Estimates from a network trained on simulations (not calculations).

When monolayer phosphorene on Ta2Se is calculated with ML-r2SCAN+rVV10 with HSE06 band edges (remark: this method failed a lab check), the n-SBH is 0.31 eV.